Estimated by a model fitted to DFT

Q: What does estimated DFT-HSE06 give for Be on Hf's site next to Si on Hf's site in monoclinic HfO2 (P21/c) (remark: shallow levels aren't counted)?
A: The transition level above valence band (-3/-4) is 5.43 eV.

Q: What does surrogate DFT-HSE06 give for a nearest-neighbor Al_{Zr}–Ni_{i} pair in monoclinic ZrO2 (P21/c, #14) (remark: shallow levels aren't counted)?
A: The transition level above valence band (0/-1) is 3.52 eV.

Task: estimate the estimated DFT-HSE06 result for a nearest-neighbor As_{Si}–Br_{O} pair in alpha-quartz SiO2 (remark: shallow levels aren't counted).
Answer: transition level above valence band (0/-2) 6.87 eV

Q: What does estimated DFT-HSE06 give for a nearest-neighbor Be_{Al}–F_{O} pair in corundum (Al2O3) (remark: shallow levels aren't counted)?
A: The transition level above valence band (+1/0) is 0.64 eV.

Task: estimate the ML-predicted DFT-HSE06 result for a nearest-neighbor Ti_{Si}–Fe_{i} pair in 4H-SiC (remark: shallow levels aren't counted).
Answer: transition level above valence band (0/-1) 2.92 eV